Machine-learning estimates, not calculations

NbAu₂(112̄0)/KI(110) interface by ML-predicted r2SCAN+rVV10 (remark: this method failed a lab check: work of separation) -> work of interfacial separation 0.73 J/m2
Cs₂PtC₂(112̄0)/trigonal SiO₂(101̄0) interface by ML-predicted r2SCAN+rVV10 -> work of interfacial separation 1.34 J/m2
MgPd(110)/TaN(101̄1) (P6̄2m) interface by ML-predicted r2SCAN+rVV10 -> work of interfacial separation 2.36 J/m2
Ni(111)/WSi₂(110) (molybdenum disilicide structure) by ML-predicted r2SCAN+rVV10 (remark: this method has passed no lab check, and failed one on pairs that react) -> work of separation (WoS) 4.5 J/m2
I4/mmm Ca4Sb2O(001) on P4/nmm WO3(001) by ML-predicted r2SCAN+rVV10 -> work of interfacial separation 0.62 J/m2
Au(111)/RuAl(111) interface by ML-predicted r2SCAN+rVV10 -> work of interfacial separation 3.24 J/m2
α-W(110)/TlBiS₂(0001) interface by ML-predicted r2SCAN+rVV10 (remark: this method failed a lab check: work of separation) -> work of interfacial separation 0.74 J/m2
Ta₄AlC₃(0001)/GaP(100) interface by ML-predicted r2SCAN+rVV10 (remark: this method failed a lab check: work of separation) -> work of interfacial separation 3.28 J/m2
Cr(110)/Ti-terminated Ti₅Si₃(101̄1) (Mn5Si3 structure) by ML-predicted r2SCAN+rVV10 (remark: this method has passed no lab check, and failed one on pairs that react) -> work of separation (WoS) 3.65 J/m2
P-3m1 Pr2O3(01-11) on R-3m TlErS2(0001) by ML-predicted r2SCAN+rVV10 -> work of interfacial separation 0.6 J/m2
SrTl(100)/Pt(110) interface by ML-predicted r2SCAN+rVV10 -> work of interfacial separation 3.64 J/m2
NdCd(111)/Mg₃Sb₂(0001) interface by ML-predicted r2SCAN+rVV10 (remark: this method failed a lab check: work of separation) -> work of interfacial separation 1.49 J/m2
Fm-3m YSe(100) on P4/mmm CuAu(101) by ML-predicted r2SCAN+rVV10 -> work of interfacial separation 1.8 J/m2
I41/amd Mo2N(101) on P-4m2 CdZnTe2(112) [zincblende (110)] by ML-predicted r2SCAN+rVV10 (remark: this method failed a lab check: work of separation) -> work of interfacial separation 2.27 J/m2
R32 Ni3S2(10-11) on Pm-3m TbMg(110) by ML-predicted r2SCAN+rVV10 -> work of interfacial separation 2.66 J/m2
Zr₂InN(0001)/Ge(110) interface by ML-predicted r2SCAN+rVV10 (remark: this method failed a lab check: work of separation) -> work of interfacial separation 3.47 J/m2
Pd₃B(001)/Li(110) interface by ML-predicted r2SCAN+rVV10 -> work of interfacial separation 2.43 J/m2
fcc Co(110)/YRh₂(100) interface by ML-predicted r2SCAN+rVV10 -> work of interfacial separation 3.17 J/m2
Ta₅B₆(010)/VN(100) interface by ML-predicted r2SCAN+rVV10 -> work of interfacial separation 2.56 J/m2
Fm-3m Al(111) on Pm-3m LaMg(111) by ML-predicted r2SCAN+rVV10 -> work of interfacial separation 2.04 J/m2
Th(110)/PdSi(101) interface by ML-predicted r2SCAN+rVV10 -> work of interfacial separation 2.87 J/m2
monoclinic MoO₂(010)/Na₃P(0001) interface by ML-predicted r2SCAN+rVV10 (remark: this method failed a lab check: work of separation) -> work of interfacial separation 0.91 J/m2
Cu₂SnTe₃(010)/HgCdO₂(111̄) interface by ML-predicted r2SCAN+rVV10 (remark: this method failed a lab check: work of separation) -> work of interfacial separation 0.51 J/m2
Sr₂NI(101̄4)/Sr₂PdO₃(001) interface by ML-predicted r2SCAN+rVV10 -> work of interfacial separation 0.89 J/m2